Approximate values from a learned model for real and hypothetical materials (not first-principles results).

According to ML-HSE06 + spin-orbit coupling, the interface of In₀.₄₃₇₅Ga₀.₅₆₂₅P with GaAs₀.₆₂₅P₀.₃₇₅ (substrate: Si₀.₃₁₂₅Ge₀.₆₈₇₅(001)) (remark: this method failed a lab check) has a valence-band edge of the first layer above that of the second layer of -0.3 eV.
According to ML-HSE06 + spin-orbit coupling, the interface of GaAs₀.₁₂₅Sb₀.₈₇₅ with In₀.₂₅Ga₀.₇₅As₀.₃₁₂₅Sb₀.₆₈₇₅ (substrate: In₀.₈₇₅Al₀.₁₂₅As(001)) (remark: this method failed a lab check) has a valence-band edge of the first layer above that of the second layer of 0.1 eV.